ML estimates for possibly hypothetical materials (not first-principles results)

Sr₂ZnNi₃ [Fmmm, orthorhombic] was studied in ML-r²SCAN, where its DOS at EF equals 0.598 per eV per atom. Within ML-r²SCAN, Ti3Tc2Ga [P4/mmm] is found to have an ε2 at 1 eV excluding the intraband (Drude) term of 22.7. Within ML-r²SCAN, ScGa₄In [I4/mcm, tetragonal] is found to have an incompressibility K of 69 GPa. Ca₁₆Mg₂Zn₁₄Pd₇Pt [Pmmm, orthorhombic] was studied in ML-r²SCAN, where its ρλ product along the best axis equals 15.8 ×10⁻¹⁶ Ω m².